Surrogate-model predictions

1. corundum alumina in R-3c, Cr diffusing interstitially, charge state +1: ML-predicted r²SCAN migration barrier 3.23 eV
2. 4H-silicon carbide in P63mc, Ca dopant on a Si site next to a Pt dopant on a Si site: ML-HSE (remark: shallow levels aren't counted) (-/2-) double acceptor level above the valence band 1.58 eV
3. monoclinic hafnium oxide in P21/c, Se dopant on an O site next to an Y dopant on a Hf site: ML-predicted HSE (remark: shallow levels aren't counted) (7+/5+) transition level above the valence band 0.53 eV
4. monoclinic zirconia in P21/c, Se–vacancy pair moving on the O sublattice, charge state +2: ML-predicted r²SCAN migration barrier 2.46 eV